Values estimated by a neural network (not calculations):

[ML-r2SCAN] tetragonal Lu₂PO₄(AsO₄) (space group I4̄m2, #119), at 300 K: isotope-pure lattice thermal conductivity (LTC) = 8.4 W/m-K
[ML-r2SCAN] triclinic NaBe₂AlS₄ (space group P1̄, #2), temperature: 300: isotropic average of the lattice thermal conductivity tensor at room temperature without isotopic disorder (phonon Boltzmann equation, r2SCAN meta-GGA) = 3.9 W/m-K
[ML-r2SCAN] trigonal BaGa₂Ti₂O₈ (space group P3̄, #147): isotropic average of the lattice thermal conductivity tensor at room temperature without isotopic disorder (phonon Boltzmann equation, r2SCAN meta-GGA) = 2.76 W/m-K
[ML-r2SCAN] monoclinic Cs₃GaAs₂ (space group P2₁/c, #14): isotropic average of the lattice thermal conductivity tensor at room temperature without isotopic disorder (phonon Boltzmann equation, r2SCAN meta-GGA) = 0.289 W/m-K